Estimates, from a fitted model

For each compound: ML-estimated fusion temperature [kelvin]; ML-estimated modulus of rigidity [GPa]
I₂O₇ | 465 23.7
I₆H₅OCl₂SF₃ | 330 3.94
NdSb₂ (neodymium diantimonide) | 1488 30.4
CeNd2 | 1122 15.5
Rh₃Bi₂SeO | 1213 37.7
AsPbSe₃ | 806 14.9
InGa2 | 380 13.8
CoZrSi | 2043 99